Neural-network predictions for possibly hypothetical materials (not simulated directly).

ML-r2SCAN meta-GGA predicts that Li14O14Pb3Rb2 (No. 71) has a characteristic Debye temperature Θ of 444 K.